# Properties predicted by machine learning for real and hypothetical materials (not simulated directly)

Formula & Symmetry & System & Functional & Surface formation energy [J/m²] \\
\hline
trigonal Hf6 N1(10-11) surface & P-31m & - & ML-r²SCAN & 2.19 \\
orthorhombic B3 La1 O7 Sr1(311) surface & Cmm2 & - & ML-r²SCAN & 0.98 \\
trigonal B3 Cd1 Zr2(0001) surface & P-3m1 & - & ML-r²SCAN & 0.85 \\
rhombohedral Au1 Te2 Ti2(11-20) surface & R-3m & - & ML-r2SCAN+rVV10 & 0.69 \\
trigonal Cd2 Fe6 Hg1 Te12(11-26) surface & P-3c1 & - & ML-r2SCAN+rVV10 & 0.38 \\
trigonal Ti5 W1(10-12) surface & P-3m1 & - & ML-r2SCAN+rVV10 & 2.43 \\
La3Pd2Ga9 & Immm & (013) surface & ML-r²SCAN & 1.07 \\
rhombohedral As1 Te4 Y5(10-11) surface & R-3m & - & ML-r²SCAN & 0.81 \\
tetragonal Ag1 Pt5 Si1(103) surface & P4/mmm & - & ML-r²SCAN & 1.61 \\
monoclinic C2 N1 Ti6(100) surface & C2/m & - & ML-r²SCAN & 2.18 \\
AlSbSe3 & P-31m & (10-13) surface & ML-r²SCAN & 0.11 \\
hexagonal C2 Ga1 Hf1(10-12) surface & P63/mmc & - & ML-GGA-PBEsol & 1.43 \\
tetragonal Al3 Fe1 Sb4(111) surface & P-4m2 & - & ML-r²SCAN & 0.65 \\
rhombohedral Al8 Mo1 Sc3(11-20) surface & R3m & - & ML-r²SCAN & 1.54 \\
trigonal Ag3 Cu6 Sb1 Se12 Te2(10-10) surface & P-3m1 & - & ML-r²SCAN & 0.26 \\
ZnSr4P4Se & R3m & (11-26) surface & ML-r2SCAN+rVV10 & 0.85 \\
monoclinic Fe1 Ge1 Mg3 S6(112) surface & C2 & - & ML-r²SCAN & 0.55 \\
orthorhombic B2 Ba3 Y1(021) surface & Pmc21 & - & ML-GGA-PBEsol & 0.34 \\
monoclinic Ca4 Hf1 S12 Ti3(10-1) surface & P21/c & - & ML-r²SCAN & 0.56 \\
Li2ZnGeS4 & I-42m & (110) surface & ML-r2SCAN+rVV10 & 0.65 \\
trigonal As2 O1 Ra1 Ti2(01-11) surface & P-3m1 & - & ML-LDA & 0.76 \\
Sr6Ni9Se5 & R3 & (3-1-21) surface & ML-r²SCAN & 0.75 \\
trigonal B3 Mn7 Se6(0001) surface & P-3m1 & - & ML-r²SCAN & 0.07 \\
BaPt31S32 & Immm & (010) surface & ML-r²SCAN & 1.09 \\